To the reader: each result here is what a machine-learned model estimates the named functional would give, not a calculation or measurement. Some random noise has been added.

The ML-r2SCAN number for the segregation energy per dopant atom of Te occupying one Si site at the buried interface of Nb-covered SiGe(001) (remark: an idealized interface) is about -2.2 eV.
The ML-r2SCAN data give the interfacial segregation energy (energy at the preferred interface site, taking the semiconductor interior as zero) for Zn on the Si sublattice at the interface that Si(111) forms with Fe3Si (remark: an idealized interface) as about -1.7 eV.
The ML-r2SCAN functional places the segregation energy (final minus initial energy as the dopant leaves the semiconductor interior for the best interface site) for the Al_i defect at the interface between La (fcc) and SiGe(001) (remark: an idealized interface) at -2.7 eV.
Q: What is the ML-r2SCAN dopant segregation energy (positive if the dopant prefers the semiconductor interior to every interface site) for an extra Na atom between lattice sites at the interface between Mo3Si and SiGe(110) (remark: an idealized interface)? A: about -1.2 eV.
Based on ML-r2SCAN, the film-substrate work of separation (including relaxation, with the impurity remaining on the surface where it is more stable) for Zn(0001) on B-ended W2B(001) (CuAl2 structure) with N at a coverage of 0.47 ML where the two meet (remark: not checked against measurements) is estimated at 1.1 J/m2.
ML-r2SCAN dopant segregation energy for the HfIr3 (relaxed from COD 1522740)/SiGe(110) heterointerface hosting Sb on the Si sublattice (remark: an idealized interface): -0.8 eV.
The entry for an interface holding 8.9 atoms/nm² of H between Al(111) and tetragonal zirconia-type HfO2(101) (remark: this method failed a lab check: a work of adhesion's change between two substrates) records the ML-r2SCAN+rVV10 relaxed interfacial work of separation as 0.8 J/m2.
Going by ML-HSE06, the pair dissociation energy (energy needed to split the neutral pair into isolated neutral defects) for a single S atom replacing O as a nearest neighbour of one As atom in place of a host O atom in Y2O3 (Ia-3) should be 1.0 eV.
Checked the ML-HSE06 pair stabilization energy (energy saved by combining two neutral defects into a neutral complex) for a complex of an interstitial B atom and the Au interstitial at nearest-neighbour separation in GaSb (F-43m) and got 1.41 eV.
The ML-r2SCAN number for the impurity-modified work of separation of a layer of Pt(001) on a substrate of O-ended PdCoO2(0001) (delafossite structure) with 13.4 atoms/nm² of B sandwiched between them (remark: not checked against measurements) is 3.95 J/m².
The relaxed work of separation (cost per unit area of detaching the film, with the impurity on the more favourable face) obtained with ML-r2SCAN+rVV10 for NiGe(210) (MnP structure) covered first with Cl at 0.60 monolayer coverage and then with Fe(110) (remark: this method has passed no lab check, and failed one on pairs that react) is 0.6 J/m².
Question: For an extra Co atom between lattice sites immediately neighbouring In occupying one Si site in 4H-SiC, what is the binding energy (cost of moving the two defects far apart, all species neutral) in ML-HSE06? Answer: 2.2 eV.
The ML-HSE06 value of the binding energy (drop in energy from two distant neutral defects to one neutral pair) for the Se-on-Mo substitution adjacent to the S-on-Mo substitution in monolayer MoTe2 is 1.0 eV.
Modelling interstitial Ti at the junction of Ga and Si(110) (remark: an idealized interface) with ML-r2SCAN, one finds that the energy of segregation (dopant at the optimal interface site minus dopant in the semiconductor) is about -2.4 eV.
Using ML-r2SCAN, we find that the relaxed work of adhesion for the Sn(100)/MoSi-ended Mo3Si(001) (A15 structure) interface after the addition of 0.30 ML of N (remark: not checked against measurements) is about 1.5 J/m2.
